Machine-learning estimates, not calculations

1. Sn(110) deposited on TaRu(101): ML-predicted r2SCAN+rVV10 ideal work of separation 2.72 J m⁻²
2. Nb3B4(001) deposited on MgSe2(110): ML-predicted r2SCAN+rVV10 (remark: this method failed a lab check: work of separation) ideal work of separation 3 J m⁻²